# Learned estimates of DFT results for possibly hypothetical materials

With ML-r2SCAN, we obtain for Zr6AgMo5 (space group #71) an elastic modulus (E) of 117 GPa.
Calculations on ZnSeO3 (space group #19) with ML-r2SCAN yield an elastic modulus (E) of 52 GPa.
Calculations on MoPd3Ge (space group #15) with ML-r2SCAN yield an elastic modulus (E) of 138 GPa.
With ML-r2SCAN+D4, we obtain for SiF4 (space group P212121) an elastic modulus (E) of 18.8 GPa.
Calculations on Ga2SeS2 (space group #109) with ML-r2SCAN yield an elastic modulus (E) of 52 GPa.
With ML-r2SCAN, we obtain for Ra2GaAlSe5 (space group #2) an elastic modulus (E) of 35.1 GPa.
Calculations on CuNbPt6 (space group #123) with ML-r2SCAN yield an elastic modulus (E) of 259 GPa.
With ML-r2SCAN, we obtain for ScGeSbAu (space group #63) an elastic modulus (E) of 85 GPa.
With ML-r2SCAN+rVV10, we obtain for TlAg2Te3 (space group #9) an elastic modulus (E) of 19.6 GPa.
With ML-r2SCAN, we obtain for NaCl-type PaP an elastic modulus (E) of 171 GPa.
Calculations on TiW3Re2C (space group #227) with ML-r2SCAN yield an elastic modulus (E) of 389 GPa.
With ML-r2SCAN, we obtain for Hf2PdSb3 (space group #115) an elastic modulus (E) of 104 GPa.
With ML-r2SCAN, we obtain for TaNb2Ru (space group Immm) an elastic modulus (E) of 252 GPa.
With ML-r2SCAN, we obtain for GeSe (space group #135) an elastic modulus (E) of 54 GPa.
With ML-r2SCAN+rVV10, we obtain for MgBe5Pd2Te8 (space group #115) an elastic modulus (E) of 65 GPa.
With ML-r2SCAN, we obtain for Mg4In10Fe4CoIr (space group P4/m) an elastic modulus (E) of 95 GPa.
Calculations on CrPd6In (space group #123) with ML-r2SCAN yield an elastic modulus (E) of 140 GPa.
With ML-r2SCAN, we obtain for TiNb2Hf (space group F-43m) an elastic modulus (E) of 77 GPa.
With ML-r2SCAN, we obtain for CeCo4Sn (space group Cmmm) an elastic modulus (E) of 124 GPa.
With ML-r2SCAN+rVV10, we obtain for Sr3P2S8 (space group P-3m1) an elastic modulus (E) of 41.7 GPa.
Calculations on Ba2PdCo3Fe4 (space group Pmm2) with ML-r2SCAN yield an elastic modulus (E) of 56 GPa.
With ML-r2SCAN, we obtain for Cu4AlSi (space group #38) an elastic modulus (E) of 146 GPa.
With ML-r2SCAN, we obtain for Y3Pd2In4 (space group #12) an elastic modulus (E) of 102 GPa.
Calculations on V5Te4 (space group #87) with ML-PBEsol yield an elastic modulus (E) of 104 GPa.